ML estimates (not simulated directly):

[ML-r²SCAN] Hg2La2MgO12Ti3 (P1, triclinic): highest polar longitudinal optical phonon frequency = 818 1/cm
[ML-r²SCAN+rVV10] Bi6SbSr3Y3 (P312, trigonal): lowest Drude plasma frequency = 0.9 eV